Within ML-DFT (r2SCAN), Cs₃LaF₆ (space group P2₁/c) is found to have a theoretical density of 4.24 g/cc.